| crystal | symmetry | theory | remark | result |
|---|---|---|---|---|
| W6PCl17 | I4/m | ML-HSE | - | electronic permittivity 4.23 |
| a-Ge46Te22In32 | - | ML-r2SCAN+rVV10 | a learned potential made the glass | density 5.91 g/cm³ |